amorphous Al2O3/Mo3In interface by ML-DFT (r2SCAN) (remark: a learned potential made the glass) -> ideal work of separation with unrelaxed surfaces 0.80 J m⁻²
Cr2AlC (0001) on Sb2S3 (100), lattice match 2 by ML-r2SCAN+rVV10 with HSE06 band edges (remark: this method failed a lab check) -> n-type Schottky barrier height 0.94 eV
Sn (110) on As2Te3 (001) by ML-r2SCAN+rVV10 with HSE06 band edges (remark: this method failed a lab check) -> n-type Schottky barrier height 0.26 eV
AgLiCdSnTe4 (I-4, #82) by ML-r2SCAN+rVV10 -> modulus of rigidity 11.9 GPa
Mn2Nb2O7 (C2/m, #12), (110) slab by ML-r2SCAN+U -> surface energy γ 0.68 J m⁻²
a-Al2O3-MgO-HfO2 (37.8 mol% HfO2 and 22 mol% Al2O3, balance MgO) by ML-r2SCAN+rVV10 (remark: a learned potential made the glass) -> Young's modulus 142 GPa
Mg2SbCl (Cm, #8) by ML-DFT (r2SCAN) -> predicted energy band gap 1.48 eV
a-Al2O3-La2O3-MgO-SiO2 (17.4 mol% MgO, 11.3 mol% La2O3 and 8.7 mol% SiO2, balance Al2O3) by an ML model of a learned potential -> specific mass 3.48 g/cm3